Rough figures, taken from calculations and perturbed at random

HfO2 [Pca21, no. 29], complex formed by a vacant Hf site and a vacant O site
functional: approximate HSE06
remark: the host may rearrange around v_Hf–v_O(0)
transition level above valence band (0/-2): 1.5 eV